Estimated by a model fitted to DFT

crystal  theory  remark  result
rhombohedral Sb₂TeSe₂ (0001) deposited on TiO₂ (100) [P4₂/mnm]  ML-predicted r²SCAN+rVV10  -  ideal work of separation (W_sep) 0.22 J/m^2
orthorhombic SrBi₂Ta₂O₉ (100) deposited on cubic AgBr (100)  ML-predicted r²SCAN+rVV10  -  ideal work of separation (W_sep) 0.69 J/m^2
Ag (111)/TiO2-terminated SrTiO₃ (001) interface  ML-predicted r²SCAN+rVV10  this method failed a lab check: a work of adhesion's change between two substrates  separation work 0.86 J/m^2
orthorhombic Mo₂C (101) deposited on delafossite PtCoO₂ (011̄2)  ML-predicted r²SCAN+rVV10  -  ideal work of separation (W_sep) 3.06 J/m^2
Ir (111)/YAlO₃ (001) interface  ML-predicted r²SCAN+rVV10  this method failed a lab check: a work of adhesion's change between two substrates  separation work 1.59 J/m^2
monoclinic LuTaO₄ (010) deposited on scheelite CaWO₄ (112)  ML-predicted r²SCAN+rVV10  -  ideal work of separation (W_sep) 1.11 J/m^2
orthorhombic TiGe₂ (111) deposited on monoclinic Nb₂Se (001)  ML-predicted r²SCAN+rVV10  -  ideal work of separation (W_sep) 1.01 J/m^2
rhombohedral Ti₅Al₂C₃ (0001) deposited on orthorhombic Ru₂Si (001)  ML-predicted r²SCAN+rVV10  -  ideal work of separation (W_sep) 4.98 J/m^2
CsCl-type PrHg (110) deposited on hexagonal La (0001)  ML-predicted r²SCAN+rVV10  -  ideal work of separation (W_sep) 1.77 J/m^2
fcc Co (100) deposited on cubic RbCaF₃ (110)  ML-predicted r²SCAN+rVV10  this method failed a lab check: work of separation  ideal work of separation (W_sep) 0.58 J/m^2
Fd-3m LuIr2(100) on Cmcm Ta3N5(110)  ML-predicted r²SCAN+rVV10  this method failed a lab check: work of separation  ideal work of separation (W_sep) 3.04 J/m^2
hexagonal LiPd (101̄0) deposited on anti-ThCr2Si2-type Gd₂BiO₂ (001)  ML-predicted r²SCAN+rVV10  -  ideal work of separation (W_sep) 2.69 J/m^2
P2/c ZnWO4(110) on P-3m1 MgAl2C2(0001)  ML-predicted r²SCAN+rVV10  -  ideal work of separation (W_sep) 1.86 J/m^2
pyrite-type RuTe₂ (110) deposited on cubic PbSe (110)  ML-predicted r²SCAN+rVV10  -  ideal work of separation (W_sep) 0.79 J/m^2
fcc Al (100) deposited on cubic ScS (100)  ML-predicted r²SCAN+rVV10  -  ideal work of separation (W_sep) 1.11 J/m^2
fcc Al (100) deposited on fcc Ag (100)  ML-predicted r²SCAN+rVV10  -  ideal work of separation (W_sep) 2.29 J/m^2